Estimated by a model fitted to DFT

Within ML-HSE06, La on Hf's site next to interstitial Li in o-HfO2 in Pca21 is found to have a binding energy for E_F pinned at the conduction band's bottom of 0.35 eV. Within surrogate HSE06, Si on Al's site next to interstitial Cl in α-Al2O3 (remark: shallow levels aren't counted) is found to have a thermodynamic charge transition level (+2/+1) from the valence band of 2.82 eV. Within estimated r2SCAN, interstitial vanadium diffusion in 3C-silicon carbide (q = 0) is found to have a migration barrier of 2.42 eV.